{"compound": "CsGa15Te3P2Se11", "space_group": "P2_1, monoclinic", "method": "ML-DFT (r2SCAN)", "predicted band gap [eV]": 1.4}
{"compound": "Ti4CoAu", "space_group": "P4/mmm, tetragonal", "method": "ML-DFT (r2SCAN)", "predicted band gap [eV]": 0.0}
{"compound": "Ni3CoTe8", "space_group": "C2/m, monoclinic", "method": "ML-r2SCAN+rVV10", "predicted band gap [eV]": 0.0}
{"compound": "SrLa3Al9As3Pd", "space_group": "Pmma, orthorhombic", "method": "ML-DFT (r2SCAN)", "predicted band gap [eV]": 0.0}
{"compound": "Ca5As2OTe", "space_group": "Cmc2_1, orthorhombic", "method": "ML-DFT (r2SCAN)", "predicted band gap [eV]": 1.5}
{"compound": "ZrSnSi", "space_group": "Cmcm, orthorhombic", "method": "ML-DFT (r2SCAN)", "predicted band gap [eV]": 0.0}
{"compound": "GeSnTe3", "space_group": "R-3", "method": "ML-r2SCAN+D4", "predicted band gap [eV]": 0.0}
{"compound": "V14Sn3Ge5C6", "space_group": "P31m, trigonal", "method": "ML-DFT (r2SCAN)", "predicted band gap [eV]": 0.0}
{"compound": "LiV3O8", "space_group": "P2_1/m, monoclinic", "method": "ML-r2SCAN+U", "predicted band gap [eV]": 2.1}
{"compound": "Ca2Mg21Zr", "space_group": "P4/nmm, tetragonal", "method": "ML-DFT (r2SCAN)", "predicted band gap [eV]": 0.0}
{"compound": "Sc2Mn3Co", "space_group": "Cmcm", "method": "ML-DFT (r2SCAN)", "predicted band gap [eV]": 0.0}
{"compound": "Nd4N2Cl3", "space_group": "P-3m1", "method": "ML-DFT (r2SCAN)", "remark": "4f levels left out", "predicted band gap [eV]": 0.0}